Estimates, from a fitted model

Each compound, then its ML-estimated band gap [eV]
BSe: 2.78
In1.15Ga0.85HgSe4: 1.68
CuFe0.12Bi1.88O4: 1.67
NiSeF: 1.62
Cs2EuS8: 1.60
MnC2S2N1.4O0.6: 3.82
C0.03La0.97N: 1.46
RbAs(ScO4)2: 4.60